Calculated results with some random noise added

[approximate HSE06] polar orthorhombic HfO2, complex of substitutional yttrium on the hafnium sublattice and zirconium on the hafnium site: binding energy of the complex formed via Y_Hf(-1) + Zr_Hf(0) → Y_Hf–Zr_Hf(-1) = -0.09 eV